Surrogate-model predictions

compound; functional; remark; work of separation [J/m²]
C2/c Cu6Sn5(001) on P63mc CdSe(10-10); ML-r2SCAN+rVV10; this method failed a lab check: work of separation; 0.8
ZrGeTe4(010) (Cmc21) with a Ti3AlN(110) (Pm-3m) overlayer; ML-r2SCAN+rVV10; this method failed a lab check: work of separation; 2.42
thallium chloride (100) (Pm-3m) with a potassium trisulfide (010) (Cmc21) overlayer; ML-r2SCAN+rVV10; -; 0.54
tantalum ditelluride (20-1) (C2/m) with a discandium carbide (0001) (P-3m1) overlayer; ML-r2SCAN+rVV10; -; 2.02
dihafnium sulfide (10-12) (P63/mmc) with an AuSn4(010) (Ccce) overlayer; ML-r2SCAN+rVV10; -; 2.58
NbAu2(10-10) (P6/mmm) with a platinum silicide (011) (Pnma) overlayer; ML-r2SCAN+rVV10; -; 3.34
nickel monoaluminide (111) (Pm-3m) with a molybdenum diboride (10-11) (R-3m) overlayer; ML-r2SCAN+rVV10; -; 4.44
TaIr3(111) (Pm-3m) with a ruthenium(10-11) (P63/mmc) overlayer; ML-r2SCAN+rVV10; -; 5.89